ML-r²SCAN+rVV10 predicts that P6/mmm BaAg5(11-21) on I-42d AgGaTe2(110) (remark: this method failed a lab check) has a work of separation (WoS) of 1.06 J/m^2. ML-r²SCAN+rVV10 gives amorphous Hf65Ta24Si11 oxide (remark: a learned potential made the glass) a formation energy per atom of -3.46 eV atom⁻¹. ML-r²SCAN+rVV10 predicts that YPt₃(100) grown on LaScO₃(100) (remark: this method failed a lab check) has a work of separation (WoS) of 2.04 J/m^2. ML-r2SCAN gives a (0 0 1)-oriented surface of Y₄ScAg (space group P4/mmm) a surface energy per unit area of 0.95 J/m^2. ML-r²SCAN with HSE06 band edges predicts that Y₂C on β-Ga₂O₃(001) (remark: this method failed a lab check) has an n-type barrier height of -0.06 eV. ML-r2SCAN gives the (010) surface of Ca2TaC2H (space group Pnma) (from the bulk band edges) an E_vac − E_VBM of 3.30 eV. ML-r²SCAN+rVV10 predicts that CoSi(110) grown on SrBi₂O₄(100) (remark: this method failed a lab check) has a work of separation (WoS) of 0.75 J/m^2. ML-HSE06 + SOC gives a ZnₓMg₁₋ₓS (x = 0.75)/InₓGa₁₋ₓP (x = 0.625) heterostructure grown on Zn₀.₅Cd₀.₅Se(001) (remark: this method failed a lab check) a VBO (Zn₀.₇₅Mg₀.₂₅S relative to In₀.₆₂₅Ga₀.₃₇₅P) of -1.01 eV. ML-r2SCAN gives Mn2PbAs (space group P-3m1) a plasma energy of 3.86 eV. ML-r²SCAN+rVV10 gives amorphous HfZrTiAlOx (Hf:Zr:Ti:Al = 50:32:15:3) (remark: a learned potential made the glass) a Young's modulus E of 142 GPa. ML-r²SCAN+rVV10 with HSE06 band edges gives the Al₃Sc(111)–X1 oxyorthosilicate-type La₂SiO₅(100) interface an n-type barrier height of 2.09 eV. ML-r²SCAN on a learned potential's paths gives oxygen vacancy (V(O)) diffusion in Ba₇GeTa₁₆O₄₈ (space group P31m) (ion charge: 1, path: the easiest) a migration energy ΔEm of 1.04 eV.